Approximate values: calculated results with some random noise added.

The approximate r²SCAN prediction for the metastable (+/0) defect level above the top of the valence band of the F(i)-Sn(Ge) complex in zinc-blende Si0.5Ge0.5 (compositionally ordered alloy) (remark: Sn_Ge–F_i(0) may not be converged) is 0.16 eV.
Here the metastable (0/−) defect level above the top of the valence band for the P(Si)-C(Si) complex in α-quartz SiO2 (remark: the host may rearrange around C_Si–P_Si(-1)) is given by approximate r²SCAN as about 5.16 eV.
In this work, the metastable (2+/+) defect level above the top of the valence band for N on O's site next to interstitial H in theta-Al2O3 (C2/m) at the approximate HSE06 level is about 0.87 eV.
Result for a F(O) center in wurtzite BeO, approximate r²SCAN level, metastable (0/−) defect level above the top of the valence band: about 6.4 eV.
The entry for C on O's site next to Mg on Hf's site in HfZrO4 (Pc, an ordered alloy) (remark: the host may rearrange around C_O–Mg_Hf(+4); C_O–Mg_Hf(+4) may not be converged) records the approximate r²SCAN metastable (4+/3+) defect level above the top of the valence band as about 1.41 eV.
For the Va(O)-Sn(Si) complex in low quartz (SiO2), approximate HSE06 gives the metastable (+/0) defect level above the top of the valence band as 1.78 eV.
This section concerns the H(i)-Va(Hf) complex in ordered Hf0.5Zr0.5O2 (Pc, compositionally ordered alloy), whose metastable (−/2−) defect level above the top of the valence band in approximate r²SCAN is 0.66 eV.
Here the metastable (5+/4+) defect level above the top of the valence band for C on O's site next to Mg on In's site in bixbyite In2O3 (Ia-3) (remark: C_O–Mg_In(+5) may not be converged) is given by approximate PBE0 as about 2.3 eV.
The entry for the Va(O)-N(O) complex in c-In2O3 records the approximate HSE06 metastable (2+/+) defect level above the top of the valence band as about 1.2 eV.
Note that the approximate r²SCAN metastable (+/0) defect level above the top of the valence band for the Va(Se)-Al(Zn) complex in cubic ZnSe (remark: the host may rearrange around Al_Zn–v_Se(0)) is 1.90 eV.
The value we adopt for the approximate r²SCAN metastable (2−/3−) defect level above the top of the valence band of the Y(Ti)-Mg(Ti) complex in anatase TiO2 (I41/amd) is about 0.37 eV.
The value we adopt for the approximate HSE06 metastable (2+/+) defect level above the top of the valence band of F on O's site next to a vacancy of O in α-quartz SiO2 (P3221) is about 1.17 eV.
When N on O's site next to interstitial Cu in α-Al2O3 (R-3c) (remark: N_O–Cu_i(+5) may not be converged) is treated with approximate r²SCAN, the metastable (5+/4+) defect level above the top of the valence band is -1.4 eV.
The short answer is that the approximate HSE06 metastable (+/0) defect level above the top of the valence band for the S(O)-S(O) complex in β-Ga2O3 is about 2.3 eV.
As for a vacancy of O next to a vacancy of O in InGaZnO4 (P2/m, an ordered alloy), the metastable (3+/2+) defect level above the top of the valence band with approximate r²SCAN comes out at 0.6 eV.
Applied to the Ga(i)-Cd(Ga) complex in wurtzite GaN (P63mc), approximate r²SCAN gives the metastable (2+/+) defect level above the top of the valence band as about 1.72 eV.
We consider the Ta(Hf)-Ba(Hf) complex in monoclinic HfO2 (P21/c), for which the approximate r²SCAN metastable (0/−) defect level above the top of the valence band is 0.7 eV.
